Compound	Symmetry	Case	Method	Remark	Result
YC2/β-Ga2O3(001) interface	-	-	ML-r²SCAN with HSE06 band edges	this method failed a lab check	ΦBn -0.03 eV
HgGa2O4	Fd-3m	(100)-oriented surface	ML-r²SCAN	-	IP 6.11 eV
monolayer PdS2 on VS2	-	-	ML-r²SCAN+rVV10	-	Wad (unrelaxed) 0.31 J m-2
CaMg2B6O12	P-6	-	ML-HSE06	-	electronic dielectric constant 2.57